{"compound": "KOsCl6", "space_group": "R-3m", "method": "ML-r2SCAN+rVV10 shifted to the HSE06 gap", "long-wavelength limit of the optical refractive index n_∞": 2.18}
{"compound": "BaRu2Os5F22", "space_group": "Fmmm", "method": "ML-r2SCAN shifted to the HSE06 gap", "long-wavelength limit of the optical refractive index n_∞": 1.95}
{"compound": "Ba2CaLa2CuF14", "space_group": "C2/c", "method": "ML-r2SCAN shifted to the HSE06 gap", "long-wavelength limit of the optical refractive index n_∞": 1.502}
{"compound": "C14H8O4S6", "space_group": "P-1", "method": "ML-r2SCAN+rVV10 shifted to the HSE06 gap", "long-wavelength limit of the optical refractive index n_∞": 2.11}